Output of a DFT surrogate for possibly hypothetical materials (not calculations)

We ran ML-HSE06+SOC on the Si0.78125Ge0.125Sn0.09375/Si0.5Ge0.4375Sn0.0625 heterojunction on Si0.5Ge0.5(001) (remark: this method failed a lab check) and found that its valence-band edge of Si0.78125Ge0.125Sn0.09375 above that of Si0.5Ge0.4375Sn0.0625 is -0.2 eV.
When P21/m HfTe3(001) on F-43m ZnS(110) is calculated with ML-r2SCAN+rVV10 with HSE06 band edges (remark: this method failed a lab check), the ΦBn is 2.0 eV.
When YbN2Al3 (P6/mmm, no. 191) is calculated with ML-r²SCAN, the formation energy per atom is -1.1 eV atom⁻¹.
When HgCo2O4 (Fd-3m, no. 227) is calculated with ML-HSE06, the ε∞ is 6.4.
We ran ML-r²SCAN on LaMn6Ge6 (P6/mmm, no. 191) and found that its αV/3 at 300 K is 15 ppm/K.
We ran ML-r2SCAN with HSE06 band edges on Be vacancy in BeS (F-43m) (in the growth that favours it most) (remark: further charges may be stable) and found that its formation energy for EF in the middle of the band gap is 1.5 eV.
When Mg15Bi(0001) (P-6m2, no. 187) is calculated with ML-r²SCAN, the workfunction is 3.8 eV.
When C on P's site in Al3AsP2 (Cmc21) is calculated with ML-r2SCAN with HSE06 band edges (remark: further charges may be stable), the acceptor level (0/-1) above Ev is 0.1 eV.
We ran ML-r²SCAN on an AgBa gate electrode on hafnium oxide (remark: a learned potential made the glass) and found that its unrelaxed work of adhesion is 2.0 J/m2.
We ran ML-r2SCAN+rVV10 on glassy germanium-antimony-selenium (43 at.% Ge, 12 at.% Sb and 45 at.% Se) (remark: a learned potential made the glass) and found that its density ρ is 5.0 g/cm^3.
We ran ML-r2SCAN with HSE06 band edges on LaIr2/α-Ga2O3(0001) (remark: this method failed a lab check) and found that its ΦBn is 0.5 eV.
We ran ML-r²SCAN on Ca2GeO4 (Pnnm) and found that its average lattice thermal conductivity κL at 300 K without isotope scattering (Boltzmann transport equation, r2SCAN) is 8 W/(m K).